Surrogate-model predictions for materials that may not exist

beryllium orthosilicate [R$\bar{3}$] by ML-r²SCAN → mean lattice thermal conductivity with one isotope of each element at 300 K by the Boltzmann equation in r2SCAN 63 W/(m K)
orthorhombic LuVB8N4O10 [Cmce], temp. 300 K by ML-r²SCAN → isotopically pure lattice thermal conductivity 6.6 W/(m K)
Rb$_2$Ni$_2$TeO$_6$ [C2/m], at 300 K by ML-r2SCAN+U → isotopically pure lattice thermal conductivity 5.7 W/(m K)
Ba2DyTaO6 [I4/m] by ML-r²SCAN → mean lattice thermal conductivity with one isotope of each element at 300 K by the Boltzmann equation in r2SCAN 2.11 W/(m K)
CuF$_4$ [P2$_1$/c], at 300 K by ML-r2SCAN+U+rVV10 → isotopically pure lattice thermal conductivity 3.6 W/(m K)
Cd$_2$PtO$_4$ [Pbam], at 300 K by ML-r²SCAN → isotopically pure lattice thermal conductivity 9.6 W/(m K)
In$_2$Sn$_2$O$_7$ [Fd$\bar{3}$m], at 300 K by ML-r²SCAN → isotopically pure lattice thermal conductivity 1.97 W/(m K)
ordered RaHf$_{0.5}$Ti$_{0.5}$O$_3$ [Fm$\bar{3}$m] by ML-r²SCAN → mean lattice thermal conductivity with one isotope of each element at 300 K by the Boltzmann equation in r2SCAN 6.2 W/(m K)
Nb$_2$FeHg$_4$SeS$_9$ [P4bm], temperature: 300 by ML-r2SCAN+rVV10 → mean lattice thermal conductivity with one isotope of each element at 300 K by the Boltzmann equation in r2SCAN 0.63 W/(m K)
ordered Al$_{0.5}$Ga$_{1.5}$TeS$_2$ [I4], at 300 K by ML-r²SCAN → isotopically pure lattice thermal conductivity 4.2 W/(m K)
Li6AcSb3 [Immm] by ML-r2SCAN+rVV10 → mean lattice thermal conductivity with one isotope of each element at 300 K by the Boltzmann equation in r2SCAN 2.09 W/(m K)
Cs$_2$ThSe$_3$ [C2/m], at 300 K by ML-r2SCAN+rVV10 → isotopically pure lattice thermal conductivity 1.09 W/(m K)
AgAlGeS4 [I-4], at 300 K by ML-r²SCAN → isotopically pure lattice thermal conductivity 2.47 W/(m K)
alpha-disodium molybdate, at 300 K by ML-r²SCAN → isotopically pure lattice thermal conductivity 2.94 W/(m K)
CoCrS$_3$ [P2$_1$/m] by ML-r2SCAN+rVV10 → mean lattice thermal conductivity with one isotope of each element at 300 K by the Boltzmann equation in r2SCAN 19.8 W/(m K)
ordered Ca$_2$Ge$_{0.5}$Si$_{0.5}$ [R$\bar{3}$m], at 300 K by ML-r²SCAN → isotopically pure lattice thermal conductivity 5.3 W/(m K)
BaSrRhF$_9$ [P4$_2$22], at 300 K by ML-r²SCAN → isotopically pure lattice thermal conductivity 0.81 W/(m K)
ScRh$_3$O$_6$ [Pnma] by ML-r²SCAN → mean lattice thermal conductivity with one isotope of each element at 300 K by the Boltzmann equation in r2SCAN 11.0 W/(m K)
La$_2$SnO$_4$ [P2$_1$2$_1$2$_1$], at 300 K by ML-r2SCAN+rVV10 → isotopically pure lattice thermal conductivity 2.02 W/(m K)
LaSc$_3$Po$_6$ [C2/m], temperature: 300 by ML-r²SCAN → mean lattice thermal conductivity with one isotope of each element at 300 K by the Boltzmann equation in r2SCAN 1.78 W/(m K)
LaCuF$_5$ [P2/c], at 300 K by ML-r²SCAN → isotopically pure lattice thermal conductivity 1.65 W/(m K)
Sc3FeO6 [P1], at 300 K by ML-r²SCAN → isotopically pure lattice thermal conductivity 9.4 W/(m K)
Ga19Bi7P4Se6S38 [Pm], temperature: 300 by ML-r²SCAN → mean lattice thermal conductivity with one isotope of each element at 300 K by the Boltzmann equation in r2SCAN 1.56 W/(m K)
orthorhombic LaAlGeO5 [Pbam, No. 55], temp. 300 K by ML-r²SCAN → isotopically pure lattice thermal conductivity 8.3 W/(m K)